* ScB₂(11-20) [P6/mmm]/HfO₂(110) [Fm-3m] interface: ML-r²SCAN+rVV10 (remark: this method failed a lab check) interfacial work of separation 2.58 J/m^2